According to ML-r2SCAN+rVV10 with HSE06 band edges, monolayer PbI2 on Mo(100) (remark: this method failed a lab check) has a Schottky barrier height for electrons of 1.2 eV.
According to ML-r2SCAN+rVV10 with HSE06 band edges, monolayer phosphorene on Ru(10-11) (remark: this method failed a lab check) has a Schottky barrier height for electrons of 0.6 eV.
According to ML-r2SCAN+rVV10 with HSE06 band edges, nickel ditelluride/1L-WSSe (Se side down) (remark: this method failed a lab check) has a Schottky barrier height for electrons of 1.2 eV.
At the ML-r2SCAN+rVV10 with HSE06 band edges level, dicalcium nitride/1L-TiS3 (remark: this method failed a lab check) shows a Schottky barrier height for electrons of 0.1 eV.
According to ML-r2SCAN+rVV10 with HSE06 band edges, monolayer α-In2Se3 (octahedral In down) on As(01-12) (remark: this method failed a lab check) has a Schottky barrier height for electrons of -0.3 eV.
According to ML-r2SCAN+rVV10 with HSE06 band edges, iridium(100)/1L-BiOCl (remark: this method failed a lab check) has a Schottky barrier height for electrons of 0.0 eV.
At the ML-r2SCAN+rVV10 with HSE06 band edges level, monolayer Sb2Te3 on Mo(110) (remark: this method failed a lab check) shows a Schottky barrier height for electrons of -0.3 eV.
At the ML-r2SCAN+rVV10 with HSE06 band edges level, tungsten(100)/1L-MoSe2 (remark: this method failed a lab check) shows a Schottky barrier height for electrons of 0.8 eV.